Sc(0001) on Ga2O3(11−20) (corundum structure) by ML-r²SCAN+rVV10 with HSE06 band edges => Ec − EF at the interface 0.14 eV
orthorhombic ordered MgAs0.5P0.5 (P212121, No. 19), antisite P on the As sublattice (P(As)) by ML-DFT-HSE06 (remark: further charges may be stable) => E(+/0) - E_VBM 0.02 eV
In0.625Al0.0625Ga0.3125As/In0.125Al0.8125Ga0.0625As0.375P0.625 heterostructure, pseudomorphic on GaAs(001) by ML-HSE06 + spin-orbit coupling (remark: this method failed a lab check) => valence band offset of In0.625Al0.0625Ga0.3125As with respect to In0.125Al0.8125Ga0.0625As0.375P0.625 0.85 eV
cubic Fe2Ge2O7 (Fd-3m, No. 227), at 300 kelvin by ML-r²SCAN+U => isotopically pure lattice thermal conductivity 3.4 W/(m K)
tetragonal Sn (tin) (I41/amd, No. 141), single cobalt impurity atom by ML-DFT-r2SCAN => ΔH_sol (elemental solute reference) 1.30 eV
triclinic Na2Ca2Si5O13 (P-1, No. 2) by ML-DFT-r2SCAN => r2SCAN-BTE orientationally averaged lattice thermal conductivity at 300 K in the isotopically pure limit 1.84 W/(m K)
LaLuO3/KNbO3 heterostructure, pseudomorphic on GdScO3(001) by an ML model of a dielectric-dependent hybrid + spin-orbit coupling (remark: this method failed a lab check) => valence band offset of LaLuO3 with respect to KNbO3 0.41 eV
monoclinic NiMo2GeO9 (C2/c, No. 15), Cl at the O position (Cl(O)), under the most favorable growth conditions for the defect by ML-r²SCAN with HSE06 band edges (remark: further charges may be stable) => energy of defect formation with the Fermi level at the gap centre 0.98 eV
hexagonal Ru(10-10) deposited on hexagonal TaB2(10-12) by ML-r²SCAN+rVV10 (remark: this method failed a lab check) => W_sep 5.12 J m⁻²
monoclinic YAgTe2 (C2/m, No. 12), Y self-interstitial (Y(i)), under the most favorable growth conditions for the defect by ML-r²SCAN with HSE06 band edges (remark: further charges may be stable) => energy of defect formation with the Fermi level at the gap centre 3.03 eV
As44Se29Sb27 glass by ML-r²SCAN with HSE06's shift (remark: a learned potential made the glass; this method failed a lab check) => estimated optical band gap Eg from the Tauc plot 0.76 eV
MnRh3 (Pm-3m), (100) surface by ML-DFT-r2SCAN => γ_surf 2.37 J m⁻²
Ta2O5-doped Ga2O3 glass (12 mol% Ta2O5) by ML-DFT-r2SCAN (remark: a learned potential made the glass) => per-atom formation energy -2.36 eV/atom
tetragonal BaAu2Si2 (P4/nmm, No. 129), (1 0 1) surface by ML-r²SCAN+rVV10 => workfunction 2.67 eV
tetragonal GeO2 (germanium dioxide) (P42/mnm, No. 136), H at the O position (H(O)), under the most favorable growth conditions for the defect by ML-r²SCAN with HSE06 band edges (remark: further charges may be stable) => energy of defect formation with the Fermi level at the gap centre 0.71 eV
monoclinic Mg2C2Te (C2/c, No. 15), (1 0 1) surface by an ML model of the study of adsorption in HSE06+D4 (starting from r²SCAN's structures) => adsorption energy ΔE_H calculated with HSE06+D4 0.30 eV
I41/amd Sn(100) on Cmc21 Rb2S3(110) by ML-r²SCAN+rVV10 (remark: this method failed a lab check) => W_sep 0.35 J m⁻²
Y16O23 (R-3m) by ML-DFT-r2SCAN => estimated band-gap energy 0.62 eV
Pb3Ta4O13 (R3m), Ta on Pb's site, in the growth that favours it most by ML-r²SCAN with HSE06 band edges (remark: further charges may be stable) => energy of defect formation with the Fermi level at the gap centre 0.55 eV
orthorhombic Rb4InRhTe4 (Ibam, No. 72), (1 1 0) surface by ML-r²SCAN+rVV10 => γ_surf 0.29 J m⁻²
tetragonal Cs4YSc3Se16 (P4/nbm, No. 125) by ML-DFT-HSE06 => estimated band-gap energy 1.59 eV
monoclinic Li6Zn3Sn3Te4S8 (Cm, No. 8), Li vacancy (V(Li)), under the most favorable growth conditions for the defect by ML-r²SCAN with HSE06 band edges (remark: further charges may be stable) => energy of defect formation with the Fermi level at the gap centre 0.62 eV
fcc Cu(111)/tetragonal Si3Ge(112) [diamond structure (110)] interface by ML-r²SCAN+rVV10 with HSE06 band edges (remark: this method failed a lab check) => Ec − EF at the interface 0.46 eV
monoclinic Sr2GaGeP (P21/m, No. 11), Ga vacancy (V(Ga)) by ML-DFT-HSE06 (remark: further charges may be stable) => E(+/0) - E_VBM 0.41 eV